These calculated values have been blurred a little, so none is exact

We ran approximate HSE06 on Al on Zr's site next to N on O's site in monoclinic ZrO2 (P21/c) (remark: the host may rearrange around Al_Zr–N_O(0)) and found that its binding energy of the complex for (Al_Zr-N_O)^0 from Al_Zr^-1 + N_O^+1 (positive = bound) is 1.45 eV.
We ran approximate HSE06 on the B–P complex (B_Si–P_C) in 4H-silicon carbide (P6_3mc) (remark: B_Si–P_C(0) can rearrange into a lower defect) and found that its binding energy of the complex for Fermi level at the conduction band minimum (positive = bound) is 1.74 eV.